Estimates, from a fitted model

At room temperature the ML-estimated bandgap of CuKCO<sub>3</sub>Cl is approximately 2.27 eV.
The ML-estimated band gap E_g of Cs2VCuSe4 (room temperature) is 1.8 eV.
Re: ML-estimated fundamental gap of V<sub>0.8</sub>As<sub>0.2</sub>BiPb<sub>2</sub>O<sub>6</sub>
It's 2.78 eV.
Take the ML-estimated band-gap energy of the zinc gallium chloride Zn<sub>3</sub>GaCl<sub>9</sub> to be 4.7 eV.
the yttrium lithium sulfide YLiS<sub>2</sub>, ML-estimated band gap: 3.64 eV (RT)
Short answer: ML-estimated band gap of the sodium silver phosphide NaAg<sub>2</sub>P is 0.84 electron volts.
AlAgHgTe3 sample notes — ML-estimated band-gap energy should be 1.21 electron-volts.
monoclinic potassium barium niobium oxide KBa<sub>2</sub>Nb<sub>3</sub>O<sub>10</sub> (space group #11) has an ML-estimated band gap of approximately 3.5 eV.
Working with the rubidium rhenium bromide Rb<sub>2</sub>ReBr<sub>6</sub>? Remember its ML-estimated band gap is 1.9 electron volts.
Ba3CuTa2O9 — ML-estimated fundamental band gap: 2.81 eV
Lab notebook, p. 12: the rubidium bismuth silver bromide Rb<sub>2</sub>BiAgBr<sub>6</sub>, ML-estimated bandgap = 2.1 eV
Key facts about orthorhombic CaTe<sub>0.99</sub>Se<sub>0.01</sub>O<sub>3</sub> (#62)
• ML-estimated band gap: 4.29 eV
The ML-estimated band gap associated with In2S0.6Se2.4 (R-3m) is 0.8 electronvolts.
At room temperature the ML-estimated band gap energy of RbDyZnS3 (Cmcm) is approximately 3.28 eV.
The ML-estimated bandgap associated with the yttrium lanthanum niobium oxide Y<sub>2.92</sub>La<sub>0.08</sub>NbO<sub>7</sub> is 4.16 eV.
HRhO<sub>2</sub> has a room-temperature ML-estimated band gap E_g of 1.38 electron-volts.